Machine-learning estimates, not calculations

At the ML-predicted r2SCAN+rVV10 level, a Zr₂Se(100) [Pnnm]/Nb₃Pt(110) [Pm3̄n] stack shows a separation work of 2.71 J/m².

According to ML-predicted r2SCAN+rVV10, Pd(001) on SrVO3(110) (cubic perovskite structure) (remark: this method has passed no lab check, and failed one on pairs that react) has an ideal work of separation (W_sep) of 1.39 J/m².

At the ML-predicted r2SCAN+rVV10 level, a Sr₃SiO₅(110) [P4/ncc]/HfO₂(210) [Pca2₁] stack shows a separation work of 1.74 J/m².

According to ML-predicted r2SCAN+rVV10, Fd-3m SrPd2(100) on P-3m1 Sc2C(0001) has a separation work of 2.76 J/m².

According to ML-predicted r2SCAN+rVV10, a Pr₂O₂S(0001) [P3̄m1]/ScAlO₃(001) [Pnma] stack has a separation work of 1.38 J/m².

At the ML-predicted r2SCAN+rVV10 level, a CoB(210) [Pnma]/Pt(100) [Fm3̄m] stack shows a separation work of 4.51 J/m².

According to ML-predicted r2SCAN+rVV10, a Ti(101̄1) [P6₃/mmc]/CaGe₂O₅(010) [P1̄] stack (remark: this method failed a lab check: work of separation) has a separation work of 3.21 J/m².

According to ML-predicted r2SCAN+rVV10, a MnPd(110) [P4/mmm]/Ag(110) [Fm3̄m] stack has a separation work of 2.38 J/m².

At the ML-predicted r2SCAN+rVV10 level, P42/mnm MoO2(101) on P6/mmm LaCu2(10-10) shows a separation work of 3.01 J/m².

At the ML-predicted r2SCAN+rVV10 level, an AlGaAs₂(001) [P4̄m2] [zincblende (100)]/CdF₂(110) [Fm3̄m] stack shows a separation work of 1.23 J/m².

At the ML-predicted r2SCAN+rVV10 level, a ZrSi₂(010) [Cmcm]/BaCu₂S₂(100) [Pnma] stack (remark: this method failed a lab check: work of separation) shows a separation work of 2.62 J/m².

According to ML-predicted r2SCAN+rVV10, a CsPbCl₃(100) [Pm3̄m]/SrSe(100) [Fm3̄m] stack has a separation work of 0.52 J/m².

At the ML-predicted r2SCAN+rVV10 level, a FeCo(110) [Pm3̄m]/Cd(0001) [P6₃/mmc] stack shows a separation work of 2.24 J/m².

At the ML-predicted r2SCAN+rVV10 level, a LaSn₃(110) [Pm3̄m]/MgSb₂O₆(001) [P4₂/mnm] stack (remark: this method failed a lab check: work of separation) shows a separation work of 3.13 J/m².

According to ML-predicted r2SCAN+rVV10, a NiB(010) [Cmcm]/Ru₄Si₃(001) [Pnma] stack has a separation work of 3.42 J/m².

At the ML-predicted r2SCAN+rVV10 level, Cmcm Pd3S(110) on F-43m DyNiSb(110) (remark: this method failed a lab check: work of separation) shows a separation work of 2.91 J/m².

At the ML-predicted r2SCAN+rVV10 level, a Ni₃C(112̄3) [R3̄c]/AgScSe₂(101̄4) [P3̄m1] stack (remark: this method failed a lab check: work of separation) shows a separation work of 1.84 J/m².

According to ML-predicted r2SCAN+rVV10, I4/mcm Cr5B3(001) on P63/mmc Dy(10-10) has a separation work of 3.97 J/m².

At the ML-predicted r2SCAN+rVV10 level, a Sb₂Te(0001) [P3̄m1]/Ba₃SnO(100) [Pm3̄m] stack shows a separation work of 1.24 J/m².

At the ML-predicted r2SCAN+rVV10 level, a Ni₃Sn₄(100) [C2/m]/Ta(100) [Im3̄m] stack shows a separation work of 4.06 J/m².

At the ML-predicted r2SCAN+rVV10 level, Fm-3m ZrB12(100) on C2/m Ta2Te3(20-1) shows a separation work of 0.61 J/m².

According to ML-predicted r2SCAN+rVV10, a NiS(112̄0) [R3m]/Pt(100) [Fm3̄m] stack has a separation work of 2.55 J/m².

At the ML-predicted r2SCAN+rVV10 level, a RuB₂(110) [Pmmn]/GaAs(110) [F4̄3m] stack (remark: this method failed a lab check: work of separation) shows a separation work of 1.96 J/m².

At the ML-predicted r2SCAN+rVV10 level, Fm-3m Rh(111) on Fm-3m Cu(100) shows a separation work of 3.99 J/m².